Estimates, from a fitted model

# ML-estimated microhardness [GPa]; ML-estimated volume per atom [Å³]
La7Si39 | 7.3 20.3
Gd5Ni5Ga12Fe4Si6 | 6.3 15.95
Cr2PtO4 | 12.2 10.75
Mn0.7Y0.3C | 12.3 11.03
Li0.8V7.2N | 7.3 12.63
NbAg2Pd3S6 | 2.46 19.35
Y2MgGe2 | 5.5 22.3
SrSi3 | 5.6 20.6
Ca1.08Ta0.81Nb0.09Cr4.02 | 6.6 16.14
YGaPd | 4.63 19.50
CuSiSn | 5.00 18.32
Cr0.07Ni0.93 | 1.50 10.96
RuB4 | 20.8 7.93
LiSb3Ga2O11 | 10.3 10.84
Sc2Ti | 1.28 22.2
Li3SbO3 | 3.39 12.36
Cr0.6B0.4Te2 | 2.41 24.9
Ti0.5V0.5C | 32.8 9.72
Mn2.15Ir5P0.4B1.6 | 8.0 12.56
Hf2Zr6Sn3C5 | 4.49 16.31
orthorhombic PdBr4 [Pbca] | 0.88 28.7
Fe0.25Mn0.75CoSi | 9.0 11.71
TiMn2C [Fm-3m] | 12.3 11.01
WNbFVHf | 7.8 15.61
CaV2Si2 | 7.0 17.18
RbEuAs4O12 | 5.8 14.64
Hf0.23Nb0.77B2 | 23.7 9.10
CeBAu3 [Pm-3m] | 3.77 18.01
ZrCo5O2 | 8.6 11.16
P3Pt | 11.9 16.63
Hf0.6Nb0.4B2 | 19.5 9.45
ErY3C3 | 4.97 18.39